Every entry in this file is a machine-learned estimate of what the listed functional would return, not a calculated or measured result. Some random noise has been added.

Here the relaxed separation work for Cd(0001) on B-ended AlB2(0001) (aluminium diboride structure) with an amount of Cl equivalent to 0.14 ML between them (remark: not checked against measurements) is given by ML-predicted r2SCAN as 1.0 J/m².
For the Bi-on-Si substitution sitting between the Ni5Ga3 film and the Si(111) surface (remark: an idealized interface), we find the ML-predicted r2SCAN best-site segregation energy (interface minus semiconductor interior) to be about -0.69 eV.
As for an extra Li atom between lattice sites placed at the Rh2Si (Co2Si type)-on-Si(111) interface (remark: an idealized interface), the dopant segregation energy (best interface site relative to the semiconductor interior, negative if the interface is preferred) with ML-predicted r2SCAN comes out at -1.22 eV.
According to ML-predicted HSE06, the defect-pair binding energy for the nearest-neighbour pair of a single Ta interstitial and a single As atom replacing Ge in SiGe (F-43m) (remark: all defects neutral) equals 0.67 eV.
For the V(110)/Zr-ended 211 MAX-type Zr2SnC(0001) boundary decorated with Al at 6.1 atoms per nm² (remark: this method has passed no lab check, and failed one on pairs that react), the relaxed separation work expected from ML-predicted r2SCAN+rVV10 is 3.1 J/m².
The binding energy (drop in energy from two distant neutral defects to one neutral pair) that ML-predicted HSE06 assigns to InGaAs2 with substitutional Ti on the Ga site sitting right next to the N interstitial is 2.9 eV.
The ML-predicted HSE06 functional places the binding energy (neutral pair relative to its separate neutral parts, positive if bound) for an interstitial Cu atom as a nearest neighbour of Ni substituting for Ge in SiGe (F-43m) at about 1.2 eV.
Method: ML-predicted r2SCAN; property: minimum segregation energy (interface minus semiconductor interior, at the most favourable site); structure: Ge substituting for Si sitting between the Y5Sn3 film and the Si(001) surface (remark: an idealized interface); value: about 0.0 eV.
For Y substituting for Si as a nearest neighbour of C on the Ge sublattice in SiGe, ordered as zinc blende (the real alloy is random), ML-predicted HSE06 gives the defect binding energy (pair and separate parts all uncharged, positive means bound) as about 1.62 eV.
When an interface holding C at 11.9 atoms per nm² between Ni(111) and ZrSiO4(101) (zircon structure) (remark: not checked against measurements) is treated with ML-predicted r2SCAN, the relaxed separation work is 0.28 J/m2.
We consider the complex formed when the Nb interstitial joins a vacancy whose nearest neighbours include one Al in Si, for which the ML-predicted HSE06 interstitial binding energy (relative to the existing neutral cluster and a distant neutral interstitial, positive if bound) is 2.30 eV.
